These calculated values have been blurred a little, so none is exact

compound	symmetry	case	functional	remark	result
Si-I	-	Zn-Sn pair (Zn_Si–Sn_Si)	approximate HSE06	-	E(−2/−1) - E_VBM 0.43 eV
beta-Ga2O3	-	Zr-Al pair (Zr_Ga–Al_Ga)	approximate HSE06	-	E_bind (isolated defects minus complex) for neutral pair from neutral constituents 0.57 eV
α-Al2O3	R-3c	Zr-Mg pair (Zr_Al–Mg_Al)	approximate HSE06	-	E_bind (isolated defects minus complex) for Mg_Al′ + Zr_Al′ -> (Mg_Al-Zr_Al)′′ -0.4 eV
o-HfO2	Pca2_1	vacancy-vacancy pair (Vac_O–Vac_O)	approximate HSE06	-	E_CBM - E(−2/0) 1.25 eV
ZB GaAs	-	Zn-Ga pair (Zn_Ga–Ga_As)	approximate HSE06	-	E_bind (isolated defects minus complex) for neutral pair from neutral constituents 0.52 eV
α-quartz SiO2	P3_221	vacancy-B pair (Vac_O–B_Si)	approximate HSE06	-	E_bind (isolated defects minus complex) for neutral pair from neutral constituents 3.05 eV
monoclinic ZrO2	P21/c	F on O's site next to Y on Zr's site	approximate HSE06	-	E_bind (isolated defects minus complex) for F_O^× + Y_Zr′ -> (F_O-Y_Zr)′ 0.06 eV
A-La2O3	-	N incorporated on the O sublattice	approximate HSE06	the host may rearrange around N_O(+5); N_O(+5) may not be converged; N_O(+4) may not be converged	E(+4/+5) - E_VBM 0.92 eV
monoclinic InGaZnO4	P2/m	O-Al pair (O_i–Al_Ga), an ordered alloy	approximate HSE06	-	E(−2/0) - E_VBM 2.67 eV
wurtzite GaN	P63mc	As on N's site next to Li on Ga's site	approximate HSE06	As_N–Li_Ga can rearrange into a lower defect	E(0/+1) - E_VBM 1.03 eV
diamond (C)	-	B-B pair (B_C–B_C)	approximate HSE06	-	E_bind (isolated defects minus complex) for B_C′ + B_C′ + h⁺ -> (B_C-B_C)′ 0.33 eV
HfZrO4	Pc	Ti on Hf's site next to Y on Zr's site, an ordered alloy	approximate HSE06	-	E(−2/−1) - E_VBM 3.61 eV
tetragonal SrTiO3	I4/mcm	vacancy of O next to a vacancy of Ti	approximate HSE06	sensitive to the host's soft mode; the perfect host can distort, which the reference lacks; the host may rearrange around v_O–v_Ti(+1); the host may rearrange around v_Ti(-1); v_Ti can rearrange into a lower defect	E_bind (isolated defects minus complex) for Vac_O^•• + Vac_Ti′ -> (Vac_O-Vac_Ti)^• 1.34 eV
2H-AlN	-	H-B pair (H_i–B_Al)	approximate HSE06	-	E_bind (isolated defects minus complex) for n-type limit, EF = Ec 0.2 eV
β-Si3N4	P63/m	C on Si's site next to P on Si's site	approximate HSE06	-	E_bind (isolated defects minus complex) for C_Si′′ + P_Si′ -> (C_Si-P_Si)′′′ 1 eV
bixbyite In2O3	Ia-3	N-Al pair (N_O–Al_In)	approximate HSE06	-	E_bind (isolated defects minus complex) for Al_In^× + N_O^•• -> (Al_In-N_O)^•• 1.23 eV